Estimated by a model fitted to DFT

compound & method & remark & work of separation [J/m²] \\
\hline
PtCoO2 (0001) grown on YCo5 (0001) & surrogate r2SCAN+rVV10 & - & 5.94 \\
F-43m TaRuSb(110) on Fd-3m La2Zr2O7(110) & surrogate r2SCAN+rVV10 & - & 1.13 \\
Pt (001)/Nb-ended 211 MAX-type Nb2AlC (0001) & surrogate r2SCAN+rVV10 & this method has passed no lab check, and failed one on pairs that react & 6.68 \\
I4/mcm W5Si3(110) on Fm-3m RbBr(110) & surrogate r2SCAN+rVV10 & this method failed a lab check: work of separation & 0.59 \\
IrGe (011) grown on Cd (0001) & surrogate r2SCAN+rVV10 & - & 1.61 \\
Ru2Si (010) grown on Rb2TeCl6 (110) & surrogate r2SCAN+rVV10 & this method failed a lab check: work of separation & 0.78 \\
I4/mcm Mo2B(001) on P63/mcm Zr5Si3(10-10) & surrogate r2SCAN+rVV10 & - & 4.62 \\
W2C (111) grown on Rb2PtCl6 (100) & surrogate r2SCAN+rVV10 & this method failed a lab check: work of separation & 1.12 \\
CuBS2 (103) grown on BiNbO4 (010) & surrogate r2SCAN+rVV10 & - & 0.32 \\
HfMo2 (111) grown on Ti (10-10) & surrogate r2SCAN+rVV10 & - & 5.35 \\
VN (100) grown on CuAl (001) & surrogate r2SCAN+rVV10 & - & 2.22 \\
Ir (111)/rhombohedral oxyfluoride-type YOF (0001) & surrogate r2SCAN+rVV10 & this method failed a lab check: a work of adhesion's change between two substrates & 0.52 \\
hexagonal NbN (10-11) grown on Au (100) & surrogate r2SCAN+rVV10 & - & 3.38 \\
Pm-3m TmAu(111) on Fm-3m DyH2(111) & surrogate r2SCAN+rVV10 & - & 1.73 \\
Bi2Ir2O7 (111) grown on CaAgP (10-10) & surrogate r2SCAN+rVV10 & this method failed a lab check: work of separation & 2.01 \\
Fm-3m Pt(100) on Im-3m Ta(110) & surrogate r2SCAN+rVV10 & - & 6.78 \\
Pt (100) grown on Ni2Ge (101) & surrogate r2SCAN+rVV10 & - & 3.97 \\
Sb2Te (0001) grown on SiS2 (100) & surrogate r2SCAN+rVV10 & this method failed a lab check: work of separation & 0.17 \\
I4/mcm Ir3Si(001) on P21/c La2Si2O7(011) & surrogate r2SCAN+rVV10 & this method failed a lab check: work of separation & 1 \\
F-43m ZnS(111)B on Cccm SrGa2Te4(010) & surrogate r2SCAN+rVV10 & - & 0.71 \\
TeO2 (101) grown on SiO2 (101) [I-42d] & surrogate r2SCAN+rVV10 & - & 2.24 \\
Sr3GaN3 (0001) grown on ZnO (11-20) & surrogate r2SCAN+rVV10 & - & 1.75 \\
Nb5N6 (10-10) grown on HfB12 (100) & surrogate r2SCAN+rVV10 & - & 4.2 \\
Ru (0001) grown on Na3P (0001) & surrogate r2SCAN+rVV10 & this method failed a lab check: work of separation & 1.44 \\
La(001) on NbC(110) (rock salt structure) & surrogate r2SCAN+rVV10 & this method has passed no lab check, and failed one on pairs that react & 3.51 \\
YGe (010) grown on TiTc (110) & surrogate r2SCAN+rVV10 & - & 3.35 \\
BaAgP (10-10) grown on CdTe (110) & surrogate r2SCAN+rVV10 & - & 0.55 \\
Th3N4 (0001) grown on CaI2 (0001) & surrogate r2SCAN+rVV10 & - & 0.22 \\
BeTe (110) grown on LaGaO3 (100) & surrogate r2SCAN+rVV10 & - & 1.78 \\
HfMo2 (100) grown on VTc (110) & surrogate r2SCAN+rVV10 & - & 4.81 \\
Sc (0001)/rutile-type OsO2 (101) & surrogate r2SCAN+rVV10 & this method has passed no lab check, and failed one on pairs that react & 5.82 \\
P63/mmc Ta4AlC3(0001) on Pm-3n V3Ge(110) & surrogate r2SCAN+rVV10 & - & 4.67 \\